Estimated by a model fitted to DFT

With estimated HSE06, we obtain for the nearest-neighbour configuration of a vacancy left by a missing O atom and the Na_Hf substitutional defect in monoclinic HfO2 (space group P21/c) an equilibrium binding energy at mid-gap of 2.48 eV.